Estimates, from a fitted model

# ML-estimated band gap [eV]; ML-estimated total thermal conductivity [W/(m K)]; ML-estimated Debye temperature [K]
CsSn0.1Ge0.9Br3 2.36 0.43 141
CsLi3Lu3Se8Yb 2.11 1.4 211
Dy3GaSnSe8 1.59 0.72 225
LuSc3B4O12 6.20 9 596
NaIn0.25Al0.75Te2O6 4.28 1.5 327
Ba1.812H2.618Cl0.06Br0.94 3.09 1.8 227
Sr4V2(Ge2O7)3 3.22 1.8 424
ZnGa1.5Al0.5Te4 1.71 2.6 216